These calculated values have been blurred a little, so none is exact

Ti on the Hf site beside substitutional Sr on the Hf sublattice in monoclinic HfO2 was studied in approximate HSE06 (remark: the host may rearrange around Sr_Hf–Ti_Hf(+1); a lower state of Sr_Hf–Ti_Hf(+1) may be missing; the host may rearrange around Sr_Hf(+1)), where its binding energy (positive if they attract) (Sr_Hf(+1) + Ti_Hf(0) → Sr_Hf–Ti_Hf(+1)) equals 0.96 eV.
Within approximate r2SCAN, Pd on interstitial sites carrying total charge 0 in SiC (4H) is found to have a migration barrier (within the (0 0 1) plane) of 0.75 eV.